A fitted model's guesses for known or invented materials (not first-principles results)

Q: What does ML-HSE06 hybrid DFT give for N$_{\mathrm{O}}$ in Zn$_{2}$V$_{2}$O$_{7}$ in C2/c, no. 15 (remark: further charges may be stable)?
A: The trap depth E$_{c}$ − E$_{t}$ (0/-1) is 2.10 eV.